These calculated values have been blurred a little, so none is exact

corundum Al2O3 [R-3c], diffusion of the Be_Al-V_Al complex, 4- charge state
functional: approximate HSE06
remark: The guest and the vacancy have formal charges of one sign, so they may repel, and be kept together only by the definition
E_m in the (0 0 1) plane: 2.48 eV

anatase TiO2 [I41/amd], diffusion of the Sr_Ti-V_Ti complex, 6- charge state
functional: approximate r2SCAN
remark: The guest and the vacancy have formal charges of one sign, so they may repel, and be kept together only by the definition
migration barrier E_m in the [1 0 0] direction: 1.78 eV

zinc-blende GaSb [F-43m], P_i diffusion, 1- charge state
functional: approximate r2SCAN
remark: The final single points moved r2SCAN's barrier by +0.25 eV, so it depends on the k-points, or on which electronic state a run finds
migration energy (E_m) for three-dimensional transport: 0.27 eV

zircon-type HfSiO4 [I41/amd], Co_i diffusion, neutral charge state, unpaired electrons: 1
functional: approximate HSE06
migration barrier E_m in the [0 0 1] direction: 0.5 eV

α-quartz GeO2 [P3121], In_i diffusion, 1+ charge state
functional: approximate HSE06
remark: The lowest form's or the saddle's largest moves, in the smaller cell and then in HSE06, add up to over 0.8 Å, so HSE06's value is less sure
migration barrier E_m in the [0 0 1] direction: 0.06 eV

polar orthorhombic HfO2 [Pca21], Si_i diffusion, 4+ charge state
functional: approximate r2SCAN
migration barrier E_m in the [0 0 1] direction: 2.48 eV